{"formula": "V5Ga2Fe3Ir4", "sg": "P-6", "xc": "ML-r2SCAN meta-GGA", "mean linear thermal expansion at 300 K [ppm/K]": 8.9}
{"formula": "Cr6C2N", "sg": "P-31m", "xc": "ML-r2SCAN, quasi-harmonic to first order", "mean linear thermal expansion at 300 K by r2SCAN [10⁻⁶/K]": 7.9}
{"formula": "BaAu3GaS4", "sg": "C2/m", "xc": "ML-r2SCAN meta-GGA", "mean linear thermal expansion at 300 K [ppm/K]": 12.0}
{"formula": "Zn2ZrO4", "sg": "P4122", "xc": "ML-r2SCAN meta-GGA", "mean linear thermal expansion at 300 K [ppm/K]": 8.3}
{"formula": "tetragonal GaZn4Ni5", "sg": "No. 123", "xc": "ML-r2SCAN, quasi-harmonic to first order", "mean linear thermal expansion at 300 K by r2SCAN [10⁻⁶/K]": 14.0}
{"formula": "orthorhombic CoVC", "sg": "No. 38", "xc": "ML-r2SCAN, quasi-harmonic to first order", "mean linear thermal expansion at 300 K by r2SCAN [10⁻⁶/K]": 7.1}
{"formula": "cubic AlIn7Sb8", "sg": "No. 216", "xc": "ML-r2SCAN+rVV10", "mean linear thermal expansion at 300 K [ppm/K]": 5.3}
{"formula": "monoclinic NiLa3C4", "sg": "No. 12", "xc": "ML-r2SCAN, quasi-harmonic to first order", "mean linear thermal expansion at 300 K by r2SCAN [10⁻⁶/K]": 8.6}
{"formula": "monoclinic V5HfC4", "sg": "No. 12", "xc": "ML-r2SCAN, quasi-harmonic to first order", "mean linear thermal expansion at 300 K by r2SCAN [10⁻⁶/K]": 5.1}
{"formula": "monoclinic Sc9ZrHf2N12", "sg": "No. 10", "xc": "ML-r2SCAN, quasi-harmonic to first order", "mean linear thermal expansion at 300 K by r2SCAN [10⁻⁶/K]": 7.0}
{"formula": "orthorhombic Sc3RbO5", "sg": "No. 62", "xc": "ML-r2SCAN+U", "mean linear thermal expansion at 300 K [ppm/K]": 10.3}
{"formula": "tetragonal V2Ti4C5", "sg": "No. 139", "xc": "ML-r2SCAN, quasi-harmonic to first order", "mean linear thermal expansion at 300 K by r2SCAN [10⁻⁶/K]": 5.8}
{"formula": "cubic Ti7SiN8", "sg": "No. 225", "xc": "ML-r2SCAN meta-GGA", "mean linear thermal expansion at 300 K [ppm/K]": 8.4}
{"formula": "tetragonal Zn8Ge", "sg": "No. 139", "xc": "ML-r2SCAN, quasi-harmonic to first order", "mean linear thermal expansion at 300 K by r2SCAN [10⁻⁶/K]": 26.1}
{"formula": "monoclinic Zr6Y6N11", "sg": "No. 12", "xc": "ML-r2SCAN meta-GGA", "mean linear thermal expansion at 300 K [ppm/K]": 7.2}
{"formula": "BeSiN2", "sg": "P212121", "xc": "ML-r2SCAN, quasi-harmonic to first order", "mean linear thermal expansion at 300 K by r2SCAN [10⁻⁶/K]": 3.4}